Estimates from a network trained on simulations for known or invented materials (not first-principles results):

Within ML-DFT (r2SCAN), Ti3Co2Al in P4/mmm is found to have a μ_0M of 0.287 T.

MnRe2F12 in P-1 was studied in ML-r2SCAN+U+rVV10, where its μ_0M equals 0.062 T.